Calculated results with some random noise added

compound	space group	case	method	remark	result
monoclinic HfO2	P21/c	C on O's site next to F on O's site	approximate HSE06	C_O–F_O(+5) may not be converged	trap level Et − Ev (4+/5+) 2.37 eV
hafnium zirconium oxide (HfZrO₄)	Pc, No. 7	pair made of carbon on the oxygen site and aluminum on the hafnium site, an ordered alloy	approximate HSE06	the host may rearrange around Al_Hf–C_O(+5); Al_Hf–C_O(+5) may not be converged	trap level Et − Ev (3+/5+) 1.87 eV
monoclinic ZrO₂	-	pair made of yttrium on the zirconium site and lanthanum on the zirconium site	approximate HSE06	the host may rearrange around La_Zr–Y_Zr(+2); the host may rearrange around La_Zr–Y_Zr(+1)	trap level Et − Ev (+/2+) 0.7 eV
CaF2	Fm-3m	Na on Ca's site	approximate HSE06	-	trap level Et − Ev (0/+) 1.34 eV
magnesium oxide (MgO)	-	pair made of nitrogen on the oxygen site and aluminum on the magnesium site	approximate HSE06	-	trap level Et − Ev (+/2+) 0.59 eV
hexagonal La₂O₃	-	pair made of hafnium on the lanthanum site and fluorine on the oxygen site	approximate HSE06	-	trap level Et − Ev (2-/-) 4.89 eV
beta-Si₃N₄	-	pair made of phosphorus on the silicon site and oxygen on the nitrogen site	approximate HSE06	some electrons of O_N–P_Si(-4) may be the host's own; O_N–P_Si(-4) may not be converged	trap level Et − Ev (4-/2-) 5.14 eV
CuAu-I ordered InGaAs₂	-	pair made of an indium vacancy and beryllium on the gallium site, an ordered alloy	approximate HSE06	Be_Ga–v_In(-3) can rearrange into a lower defect; Be_Ga–v_In can rearrange into a lower defect; at or just beyond a band edge in HSE06	trap level Et − Ev (3-/2-) 0.08 eV
4H-SiC	-	pair made of a nitrogen interstitial defect and a carbon-on-silicon antisite	approximate HSE06	the host may rearrange around C_Si–N_i(+3); C_Si–N_i(+2) can rearrange into a lower defect; the host may rearrange around C_Si–N_i(+2); C_Si–N_i can rearrange into a lower defect	trap level Et − Ev (2+/3+) 0.44 eV
theta-Al₂O₃	-	pair made of nitrogen on the oxygen site and magnesium on the aluminum site	approximate HSE06	-	trap level Et − Ev (+/2+) 0.91 eV
Si	-	pair made of a hydrogen interstitial defect and substitutional palladium	approximate HSE06	-	trap level Et − Ev (0/+) 0.58 eV
gallium nitride (GaN)	-	pair made of calcium on the gallium site and arsenic on the nitrogen site	approximate HSE06	As_N–Ca_Ga can rearrange into a lower defect	trap level Et − Ev (0/+) 0.67 eV
rhombohedral perovskite LaAlO₃	-	pair made of a lanthanum vacancy and silicon on the aluminum site	approximate HSE06	the host may rearrange around Si_Al–v_La(0)	trap level Et − Ev (-/0) 0.11 eV
zinc-blende GaAs	F-43m	Ga on As's site next to Si on As's site	approximate HSE06	-	trap level Et − Ev (0/+) -0.08 eV
2H-MoS2	P63/mmc	Se on S's site next to Ti on Mo's site	approximate HSE06	-	trap level Et − Ev (-/0) 0.36 eV
h-BN	P6₃/mmc, No. 194	pair made of a nitrogen vacancy and carbon on the boron site	approximate HSE06	C_B–v_N can rearrange into a lower defect	trap level Et − Ev (0/+) 2.41 eV
wurtzite AlN	P63mc	Ge on Al's site next to Y on Al's site	approximate HSE06	the host may rearrange around Ge_Al–Y_Al(-1); the host may rearrange around Ge_Al–Y_Al(-2); some electrons of Ge_Al–Y_Al(-2) may be the host's own; a lower state of Ge_Al–Y_Al(-2) may be missing	trap level Et − Ev (2-/-) 5.84 eV
zinc-blende CdTe	F-43m	Cl on Te's site next to interstitial H	approximate HSE06	-	trap level Et − Ev (0/2+) 0.55 eV
zinc oxide (ZnO)	-	pair made of sulfur on the oxygen site and sodium on the zinc site	approximate HSE06	Na_Zn–S_O(+5) can rearrange into a lower defect; the host may rearrange around Na_Zn–S_O(+5); Na_Zn–S_O(+5) may not be converged	trap level Et − Ev (3+/5+) 1.42 eV
C-type Y₂O₃	-	pair made of nitrogen on the oxygen site and aluminum on the yttrium site	approximate HSE06	-	trap level Et − Ev (3+/4+) 0.84 eV
2H-WSe₂	P6₃/mmc, No. 194	pair made of oxygen on the selenium site and nitrogen on the selenium site	approximate HSE06	N_Se–O_Se(+1) has its parts in two layers; at or just beyond a band edge in HSE06	trap level Et − Ev (0/+) -0.12 eV
Si₂N₂O	Cmc2₁, No. 36	fluorine on the oxygen site	approximate HSE06	-	trap level Et − Ev (-/+) 3.67 eV
alpha-quartz SiO₂	-	pair made of a hydrogen interstitial defect and hafnium on the silicon site	approximate HSE06	-	trap level Et − Ev (-/+) 4.99 eV
tetragonal SrTiO₃	-	pair made of niobium on the titanium site and magnesium on the titanium site	approximate HSE06	sensitive to the host's soft mode; the perfect host can distort, which the reference lacks; the host may rearrange around Mg_Ti–Nb_Ti(+1)	trap level Et − Ev (-/+) 1.04 eV